Machine-learning estimates, not calculations

At the ML-estimated DFT-HSE06 level, beryllium at an interstitial site next to nickel on the hafnium site in monoclinic HfO2 (remark: shallow levels aren't counted) shows a transition level above valence band (0/-1) of 4.65 eV.
At the estimated DFT-HSE06 level, Re on Al's site next to Te on O's site in α-Al2O3 (R-3c) shows a binding energy (positive if they attract) (between neutral defects) of 0.86 eV.